Read every value below as a machine-learned estimate of what the stated method would give, not as a calculation or measurement. Some random noise has been added.

For the Pt(111)/LiCl(110) (rock salt structure) boundary decorated with 5.5e14 atoms/cm² of Cl (remark: this method failed a lab check: a work of adhesion's change between two substrates), we find the surrogate r2SCAN+rVV10 impurity-modified work of separation to be about 0.5 J/m2.
Next is Cd(0001) on RhSi(001) (FeSi structure) with S at 0.87 monolayer coverage where the two meet (remark: this method has passed no lab check, and failed one on pairs that react), where surrogate r2SCAN+rVV10 puts the relaxed work of separation at about 0.63 J/m².
With the surrogate r2SCAN+rVV10 functional, the work of separation (relaxed, with the impurity staying on whichever surface gives the lower energy) for La(111)/PdSi(011) (MnP structure) with F at an areal density of 11.1 nm^-2 between film and substrate (remark: this method has passed no lab check, and failed one on pairs that react) works out to about 2.68 J/m2.
The surrogate r2SCAN number for the relaxed interfacial work of separation of Pt(001) on Sr-ended SrHfO3(101) (orthorhombic perovskite structure) with Ti impurities at 1.2e15 cm⁻² between them (remark: not checked against measurements) is 1.5 J/m2.
The surrogate r2SCAN relaxed work of separation for a layer of Os(0001) on a substrate of ZrO2-ended BaZrO3(001) (cubic perovskite structure) with F impurities at 5.7e14 cm⁻² sandwiched between them (remark: not checked against measurements) is 1.09 J/m².
Surrogate r2SCAN predicts the work of separation after relaxation for Co(0001) deposited over 5.8e14 atoms/cm² of Al on delafossite-type PtCoO2(01-12) (remark: not checked against measurements) to be 2.11 J/m2.
The work of separation (relaxed, with the impurity staying on whichever surface gives the lower energy) for the Hf(0001)/FeSi-type CoSi(001) interface after the addition of C at a dose of 1.1e15 cm^-2 (remark: not checked against measurements), according to surrogate r2SCAN, is 1.4 J/m2.
In the surrogate r2SCAN description of Mo(110) on Fe2P-type Pd2Si(10-11) with an amount of H equivalent to 0.33 ML where the two meet (remark: not checked against measurements), the interfacial work of separation is 2.47 J/m².
For the Sb(0001)/W2C(111) (ζ-Fe2N structure) interface after the addition of 10.2 H atoms per square nanometre (remark: this method has passed no lab check, and failed one on pairs that react), the work of separation (relaxed separated slabs minus the joined interface, per unit area, with the impurity on its preferred side) at the surrogate r2SCAN+rVV10 level of theory is 0.7 J/m2.
Using surrogate r2SCAN+rVV10, we find that the impurity-modified work of separation for the interface between Ag(001) and rock salt-type SrO(001) containing 9.1 P atoms per square nanometre (remark: this method failed a lab check: a work of adhesion's change between two substrates) is 0.6 J/m².
For the CuZn(110)/CoSi2(111) (fluorite structure) boundary decorated with 0.31 ML of Cl (remark: this method has passed no lab check, and failed one on pairs that react), surrogate r2SCAN+rVV10 gives the film-substrate work of separation (including relaxation, with the impurity remaining on the surface where it is more stable) as 0.72 J/m2.
